Estimates, from a fitted model

Columns: ML-estimated static dielectric constant; ML-estimated incompressibility [GPa]; ML-estimated band gap [electron volts]; ML-estimated enthalpy of formation ΔH_f [eV/atom]; ML-estimated melting point [K]
MgTa$_2$N$_6$ | 22.6, 251, 2.11, -0.80, 1881
K7Rb3Sb2O8 | 7.9, 25.6, 3.15, -1.62, 928
HoTi$_2$O$_5$F | 27.8, 156, 3.42, -3.57, 1861
monoclinic Na$_3$Pr$_2$B$_3$O$_9$ [No. 14] | 11.3, 80, 4.85, -2.92, 1427
DyFe2O5 [Pbam] | 20.9, 156, 1.42, -2.41, 1786
Y2CoNO6 | 13.2, 135, 2.11, -2.46, 1455
PbTi$_{0.66}$Se$_{0.34}$O$_3$ | 77, 59, 3.48, -1.99, 1165
Lu2Ga2Fe2O9 | 15.5, 175, 2.30, -2.62, 1855
Ba$_2$CoGe$_2$Te$_7$ | 13.5, 26.6, 0.65, -0.77, 1076
CuAs$_4$O$_{11}$ | 7.8, 58, 3.14, -1.31, 1062
PdHo6Ba3I2O18 | 16.0, 113, 2.26, -2.88, 1867
LaNiSe$_3$ | 22.6, 76, 0.31, -1.28, 1442
InNiBO4 | 10.4, 169, 3.41, -2.00, 1795
cubic ZrV$_2$S$_7$ [No. 205] | 15.9, 30.3, 0.95, -1.08, 1307
Sr4Bi6Pt2O17 | 21.6, 78, 1.84, -1.71, 1413
CdBrF | 9.9, 40.4, 4.72, -1.73, 963
Pb$_{1.76}$Ba$_{0.24}$YSbCe$_{0.016}$O$_{6.032}$ | 55, 115, 2.92, -2.19, 1669
HfBeAs2O8 | 8.4, 87, 5.27, -2.35, 1550
Bi$_3$Pd$_2$Se$_7$ | 40.2, 38.6, 0.47, -0.33, 1010
Cd$_4$AlB$_3$O$_{10}$ | 10.0, 119, 3.73, -2.21, 1461
DyCrN$_3$ | 21.2, 155, 1.32, -0.99, 1828
Y0.95Ho0.05PO4 | 8.1, 145, 8.45, -3.42, 1904
KCClN | 5.6, 14.0, 5.43, -0.77, 468
SrAu$_2$F$_8$ | 4.42, 20.9, 3.49, -1.98, 641